{"formula": "CaOs₂O₆", "sg": "P-31m, #162", "xc": "ML-r2SCAN meta-GGA", "electron effective mass m* [mₑ]": 3.8}
{"formula": "C11F9BrO4", "sg": "P21", "xc": "ML-r2SCAN+rVV10", "electron effective mass m* [mₑ]": 6.6}
{"formula": "Bi₂GaInO₆", "sg": "R3, #146", "xc": "ML-r2SCAN meta-GGA", "electron effective mass m* [mₑ]": 0.88}
{"formula": "CsLi2TlTiO4", "sg": "Pbam", "xc": "ML-r2SCAN+rVV10", "electron effective mass m* [mₑ]": 1.29}